Crystal	Functional	Result
Pbcn AlTaO₄(010) on a P4₂/mnm SnO₂(110) substrate, lattice match 2	ML-r²SCAN+rVV10 with HSE06 band edges	ΔEv (AlTaO₄ relative to SnO₂) 0.62 eV
I-4 InPS₄(100) on a P4/nmm NaMgAs(001) substrate	ML-r²SCAN+rVV10 with HSE06 band edges	ΔEv (InPS₄ relative to NaMgAs) -2.75 eV
I4₁/amd LuVO₄(100) on an Ima2 Ba₂In₂O₅(100) substrate	ML-r²SCAN+rVV10 with HSE06 band edges	ΔEv (LuVO₄ relative to Ba₂In₂O₅) -2.59 eV
P6₃22 SrTa₄O₁₁(11-20) on a P-3m1 La₂O₃(0001) substrate	ML-r²SCAN+rVV10 with HSE06 band edges	ΔEv (SrTa₄O₁₁ relative to La₂O₃) -0.52 eV
F-43m ScNiSb(100) on a P4/nmm SnO(001) substrate	ML-r²SCAN+rVV10 with HSE06 band edges	ΔEv (ScNiSb relative to SnO) 0.36 eV
P4₁2₁2 SiO₂(001) on a Fm-3m Mg₂Sn(111) substrate	ML-r²SCAN+rVV10 with HSE06 band edges	ΔEv (SiO₂ relative to Mg₂Sn) -5.32 eV
P-4m2 CdZnTe2(100) [zincblende (110)] on P63/mmc MoS2(0001)	ML-r²SCAN+rVV10 with HSE06 band edges	ΔEv (CdZnTe₂ relative to MoS₂) 0.33 eV
P63mc BeO(0001)B on Fm-3m SnTe(111)	ML-r²SCAN+rVV10 with HSE06 band edges	ΔEv (BeO relative to SnTe) -4.65 eV
P4₂/mnm ZnF₂(100) on a P6₃/mmc Na₃As(10-10) substrate	ML-r²SCAN+rVV10 with HSE06 band edges	ΔEv (ZnF₂ relative to Na₃As) -5.01 eV
P2/c ScTaO₄(110) on a Fm-3m SrO(100) substrate	ML-r²SCAN+rVV10 with HSE06 band edges	ΔEv (ScTaO₄ relative to SrO) -1.16 eV
Fm-3m NaCl(100) on P-3m1 SnS2(0001)	ML-r²SCAN+rVV10 with HSE06 band edges	ΔEv (NaCl relative to SnS₂) -0.30 eV
P-3m1 ZrSe2(0001) on F-43m GaSb(111)B, fit 2	ML-r²SCAN+rVV10 with HSE06 band edges	ΔEv (ZrSe₂ relative to GaSb) -0.77 eV